{"compound": "InxGa1−xP (x = 0.3125)/In0.25Al0.6875Ga0.0625As0.875P0.125 interface grown on GaAs(110)", "method": "ML-HSE06 + SOC", "remark": "this method failed a lab check", "electron barrier from the first layer into the second [eV]": -0.07}
{"compound": "ZnxMg1−xSe (x = 0.875)/ZnxCd1−xS (x = 0.1875) interface grown on Si(001)", "method": "ML-HSE06 + SOC", "remark": "this method failed a lab check", "hole barrier from the first layer into the second [eV]": 0.53}
{"compound": "c-BN (001) covered by PtGe2", "method": "ML-r2SCAN with HSE06 band edges", "remark": "this method failed a lab check", "electron barrier [eV]": 3.20}
{"compound": "ordered K3Sr2UTe4.5S1.5", "space_group": "P1, #1", "method": "ML-r2SCAN+rVV10", "electron effective mass [m_e]": 8.6}
{"compound": "C6H2O2F4", "space_group": "P21/c, #14", "method": "ML-r2SCAN+rVV10", "hole mass [m_e]": 5.2}
{"compound": "Y2HgS4", "space_group": "Fd-3m, #227", "method": "ML-r2SCAN+rVV10", "electron effective mass [m_e]": 0.173}
{"compound": "Y2Zr13AlFe5", "space_group": "Cm", "method": "ML-DFT (r2SCAN)", "shear modulus [GPa]": 33.6}
{"compound": "Mg (0001) on a cubic CdS (110) substrate", "method": "ML-r2SCAN+rVV10 with HSE06 band edges", "remark": "this method failed a lab check", "electron barrier [eV]": -0.05}
{"compound": "Co6Ge2Si (10-10) surface", "space_group": "P-62m, #189", "method": "ML-DFT (r2SCAN)", "work function [eV]": 4.72}
{"compound": "PdSn2O4", "space_group": "P42/mbc", "system": "(100) surface, from the bulk band edges", "method": "ML-DFT (r2SCAN)", "ionization potential [eV]": 5.54}
{"compound": "Bi3GaO6 (01-12) surface", "space_group": "R-3, #148", "method": "ML-DFT (r2SCAN)", "surface energy [J/m2]": 0.32}
{"compound": "BaY gate on amorphous ZrO2, with 2 interfacial O atoms per nm²", "method": "ML-DFT (r2SCAN)", "remark": "a learned potential made the glass; this method failed a lab check", "effective work function [eV]": 3.48}